| crystal | symmetry | theory | birefringence Δn at long wavelengths |
|---|---|---|---|
| C28H34N8O4S2 | #2 | ML-r2SCAN+rVV10 shifted to the HSE06 gap | 0.35 |
| AgScSnCl6 | P312 | ML-r2SCAN+rVV10 shifted to the HSE06 gap | 0.048 |
| MgZnMnF6 | #163 | ML-r2SCAN+U shifted to the HSE06 gap | 0.0108 |
| K3TlAc2O6 | #12 | ML-r2SCAN shifted to the HSE06 gap | 0.102 |
| C8H22Br6N2Pb | #14 | ML-r2SCAN+rVV10 shifted to the HSE06 gap | 0.044 |
| Sr4Cu2O7 | #65 | ML-r2SCAN shifted to the HSE06 gap + SOC | 0.43 |
| AgLiSe | #129 | ML-r2SCAN shifted to the HSE06 gap | 0.044 |
| SrCaSeS | Cm | ML-r2SCAN+rVV10 shifted to the HSE06 gap | 0.0034 |
| Cu2CoSeO6 | #2 | ML-r2SCAN+U shifted to the HSE06 gap | 0.32 |
| Na6US6 | #40 | ML-r2SCAN+rVV10 shifted to the HSE06 gap | 0.029 |
| Cs2MoH2SO8 | #2 | ML-r2SCAN shifted to the HSE06 gap | 0.052 |
| P2TeS8 | #12 | ML-r2SCAN+rVV10 shifted to the HSE06 gap | 0.72 |
| AgBiF4 | #3 | ML-r2SCAN shifted to the HSE06 gap | 0.035 |
| Cu2ZnSnTe2Se2 | #2 | ML-r2SCAN+rVV10 shifted to the HSE06 gap | 0.32 |
| K4Te3MoI6O25 | #6 | ML-r2SCAN shifted to the HSE06 gap | 0.113 |
| NaZr2TeF11 | #12 | ML-r2SCAN+U shifted to the HSE06 gap | 0.076 |
| NaReO2F4 | #13 | ML-r2SCAN+rVV10 shifted to the HSE06 gap | 0.081 |
| ordered Cs0.5Rb1.5ZnPb | #6 | ML-r2SCAN shifted to the HSE06 gap + SOC | 0.91 |
| Rb2UCl6 | P-31c | ML-r2SCAN+rVV10 shifted to the HSE06 gap | 0.0116 |
| BaSrZnAs2 | Cmc21 | ML-r2SCAN+rVV10 shifted to the HSE06 gap | 0.060 |
| Ca4V4AgO2F13 | #2 | ML-r2SCAN+U shifted to the HSE06 gap | 0.097 |
| C6H8N2NiO4S | #63 | ML-r2SCAN+rVV10 shifted to the HSE06 gap | 0.207 |
| ScNbTeO6 | #163 | ML-r2SCAN+U shifted to the HSE06 gap | 0.117 |
| Sm2CuB4O10 | #14 | ML-r2SCAN shifted to the HSE06 gap | 0.051 |
| Hg2SrS3 | #36 | ML-r2SCAN shifted to the HSE06 gap | 0.050 |
| Ag2SiTe3 | Cc | ML-r2SCAN+rVV10 shifted to the HSE06 gap | 0.188 |
| Ag2CdSiTe2S2 | #9 | ML-r2SCAN shifted to the HSE06 gap | 0.118 |
| C2H4Li2Cl2O6Se | #14 | ML-r2SCAN+rVV10 shifted to the HSE06 gap | 0.074 |
| AcHgIO6 | P1 | ML-r2SCAN shifted to the HSE06 gap | 0.089 |
| CaAl2F8 | #124 | ML-r2SCAN shifted to the HSE06 gap | 0.0061 |
| Ca2MnAl2Ti3O13 | #11 | ML-r2SCAN+U shifted to the HSE06 gap | 0.098 |
| Na2SrMg(PO4)2 | #147 | ML-r2SCAN shifted to the HSE06 gap | 0.0073 |